formula	symmetry	case	functional	remark	electron affinity [eV]
RbSrF3	Pnma	(110) surface, from the bulk band edges	ML-HSE06 hybrid DFT	-	0.37
Rb3GdAs2S8	C2/c	(110) surface, from the bulk band edges	ML-r2SCAN+rVV10	-	3.60
Ge3As2Te6	Cm	(100) surface, from the bulk band edges	ML-r2SCAN+rVV10	-	4.17
Ag3AsSe4	Pmn21	(110) surface, from the bulk band edges	ML-HSE06 hybrid DFT	-	4.92
Li2CdO2	Immm	(001) surface, from the bulk band edges	ML-r2SCAN meta-GGA	-	2.63
MgZrSiO5	C2/c	(100) surface, from the bulk band edges	ML-HSE06 hybrid DFT	-	1.94
Na6CdO4	P63mc	(11-20) surface, from the bulk band edges	ML-r2SCAN meta-GGA	-	1.17
Ba5Sb3F	I4/mcm	(001) surface, from the bulk band edges	ML-r2SCAN+rVV10	-	2.62
La3AgSnS7	P63	(11-20) surface, from the bulk band edges	ML-HSE06 hybrid DFT	-	2.37
SrGa2S4 (strontium thiogallate)	Cccm	(023) surface, from the bulk band edges	ML-HSE06 hybrid DFT	-	3.10
FeVCrO7	P-1	(010) surface, from the bulk band edges	ML-HSE06 hybrid DFT	-	5.29
ZnSnF6 (zinc hexafluorostannate)	P-1	(010) surface, from the bulk band edges	ML-r2SCAN meta-GGA	-	5.94
ZnDy2MgO5	Immm	(011) surface, from the bulk band edges	ML-HSE06 hybrid DFT	4f levels left out	1.29
Ca10Mg6Zn7SnAs14	R-3	(14-50) surface, from the bulk band edges	ML-r2SCAN meta-GGA	-	2.62
Ac3NbO7	P-1	(102) surface, from the bulk band edges	ML-r2SCAN meta-GGA	-	2.24
TlF3	Pnma	(101) surface, from the bulk band edges	ML-r2SCAN meta-GGA	-	7.87
Li2BiB2PS7	Cm	(010) surface, from the bulk band edges	ML-HSE06 hybrid DFT	-	3.76
K3Sc3Po2Se4	C2/m	(131) surface, from the bulk band edges	ML-HSE06 hybrid DFT	-	2.97
MnPbO4	P-4m2	(210) surface, from the bulk band edges	ML-HSE06 hybrid DFT	-	6.22
BaTeO2(SO4)	P1	(10-1) surface, from the bulk band edges	ML-r2SCAN meta-GGA	-	2.69
Cu2CaSiTe4	Pmn21	(120) surface, from the bulk band edges	ML-r2SCAN meta-GGA	-	3.57
AgCd2ScTe4	I-42m	(001) surface, from the bulk band edges	ML-r2SCAN+rVV10	-	4.26
Ag3SbSe4	Pmn21	(010) surface, from the bulk band edges	ML-HSE06 hybrid DFT	-	5.11
BaSi(AsO4)2	C2/m	(10-1) surface, from the bulk band edges	ML-r2SCAN meta-GGA	-	3.85
RaCa3F8	P21/m	(001) surface, from the bulk band edges	ML-r2SCAN meta-GGA	-	-0.05
Si2Ge(PO4)2	P21/c	(011) surface, from the bulk band edges	ML-HSE06 hybrid DFT	-	2.16
hexagonal perovskite Ba5Nb4O15	-	(0001) surface, from the bulk band edges	ML-r2SCAN meta-GGA	-	1.96
Si2BP	I-42d	(112) surface, from the bulk band edges	ML-HSE06 hybrid DFT	-	4.66
KBi(SeO3)2	Pnma	(001) surface, from the bulk band edges	ML-r2SCAN meta-GGA	-	2.27
perovskite yttrium scandate	-	(110) surface, from the bulk band edges	ML-HSE06 hybrid DFT	-	0.16
La2VO5	C2/c	(001) surface, from the bulk band edges	ML-HSE06 hybrid DFT	-	1.37
Ag2F5	P-1	(10-2) surface, from the bulk band edges	ML-HSE06 hybrid DFT	-	7.54